| Formula | Symmetry | Case | Theory | E_vac − E_VBM [eV] |
|---|---|---|---|---|
| gallium(III) arsenate(110) surface | I4_1/a | from the bulk band edges | ML-r²SCAN | 9.1 |